{"compound": "interface between crystalline Hf3TaN4 and a-HfSiO4", "method": "ML-DFT-r2SCAN", "remark": "a learned potential made the glass; this method failed a lab check", "effective work function [eV]": 4.91}